Machine-learning estimates, not calculations

At the estimated HSE level, Bi on Si's site next to interstitial Mn in 4H-SiC in P63mc (remark: shallow levels aren't counted) shows a (3+/2+) CTL above the VBM of 0.44 eV.
According to surrogate HSE, an aluminum–zinc defect pair (Al_Ge–Zn_Ge) in Ge (germanium) (remark: shallow levels aren't counted) has a (2−/3−) CTL above the VBM of 0.52 eV.